Surrogate-model predictions

## Ta(B) alloy at 700 K
ML-r2SCAN meta-GGA results
free energy of solute segregation to grain boundaries: -2.59 eV

## Hf dissolved in Co (hcp) at 650 K
ML-r2SCAN meta-GGA results
free energy of solute segregation to grain boundaries: -0.67 eV